Estimates, from a fitted model

Columns: ML-estimated atomic volume Ω [Å³]; ML-estimated Debye temperature [kelvin]
CoRb12Br2S14 | 32 170
Cs3CoPGeO7 (space group P21/m) | 18.7 250
SmAgO2 | 17.6 260
CsAlYP2HO9 (space group P2_1/c) | 13.6 410
Sr6CaSn(NO3)6 (space group R-3) | 14.0 320
AlZn3Ru | 14.6 370
TlAs5Se7 | 26 180
AgAs2H8WN7O2 | 10.9 270